These calculated values have been blurred a little, so none is exact.

Note on a S_N-Ga_Al pair in aluminum nitride (AlN): binding energy (positive if they attract) (Ga_Al(0) + S_N(0) → Ga_Al–S_N(0)) with approximate hybrid DFT (HSE06) is 0.6 eV.
Here the metastable transition level below conduction band (0/-1) for a Na_Sn-In_Sn pair in alpha-stannous oxide is given by approximate hybrid DFT (HSE06) as 0.49 eV.
The approximate hybrid DFT (HSE06) data give the migration barrier (along [0 0 1]) for Zrᵢ diffusion in θ-aluminum oxide (q = +2) as 2.07 eV.
For the valence offset (film less substrate) for orthorhombic inverse perovskite Sr₃SiO(100) grown on γ-Sr₂GeSe₄(010), the approximate r2SCAN+rVV10 with HSE06 band edges value is about 2.6 eV.
